A fitted model's guesses for possibly hypothetical materials (not calculations).

Formula	Symmetry	System	Functional	Remark	Result
cubic Sc4CoPd3Sb4	P-43m, no. 215	(110) surface	ML-r²SCAN+rVV10	-	work function 4.07 eV
trigonal CsNbGe2Ru4Se2O21	P3m1, no. 156	-	ML-r²SCAN+rVV10	-	hole mass 6.8 m_e
In0.4375Al0.3125Ga0.25P/Al0.5625Ga0.4375As0.0625P0.9375 heterojunction grown on GaAs(110)	-	-	ML-HSE06 with spin–orbit coupling	this method failed a lab check	electron barrier from the first layer into the second -0.17 eV
a-Bi0.9Ca0.1O1.45 in contact with GaN	-	-	ML-r²SCAN with hybrid band edges	a learned potential made the glass; this method failed a lab check	electron barrier 0.23 eV
diamond (001) with a Hf3Si2 overlayer	-	-	ML-r²SCAN with HSE06 band edges	this method failed a lab check	electron barrier 3.93 eV
rhombohedral ordered Te0.5Se0.5Sr	R-3m, no. 166	-	ML-r²SCAN+rVV10	-	shear modulus 27.0 GPa
orthorhombic rhodium monoarsenide	Pnma, no. 62	(101) surface	ML-r²SCAN	-	work function 5.02 eV
monolayer HfSe2 supported on TiC (100)	-	-	ML-r²SCAN+rVV10	-	unrelaxed work of separation 0.48 J/m²
MgNiO2	I41/amd	(001) surface	ML-r²SCAN	-	ionization potential 4.74 eV
amorphous Al70Ta25Si5 oxide	-	-	an ML model of a learned potential	-	density 4.46 g/cm³
Ra2InIrO6	Fm-3m	-	ML-r²SCAN	-	plasma frequency 1.14 eV
glassy SiO2–SnO2–Al2O3 (45.9 mol% SiO2, 36.5 mol% SnO2, 17.6 mol% Al2O3)	-	-	ML-r²SCAN+rVV10	a learned potential made the glass	formation energy -2.57 eV/atom
glassy SnO2–B2O3–HfO2–Ga2O3 (67.9 mol% SnO2, 13.7 mol% B2O3, 13.1 mol% HfO2, 5.4 mol% Ga2O3)	-	-	ML-r²SCAN	a learned potential made the glass	static dielectric constant 12.8
rhombohedral PrYFe4Si2C2	R3m, no. 160	-	ML-r²SCAN	-	formation energy -0.30 eV/atom
ZnO (0001) with a Lu overlayer	-	-	ML-r²SCAN with HSE06 band edges	this method failed a lab check	electron barrier 0.14 eV
glassy S64Se29In7	-	-	ML-r²SCAN with HSE06's shift	a learned potential made the glass; this method failed a lab check	estimated Tauc gap 1.82 eV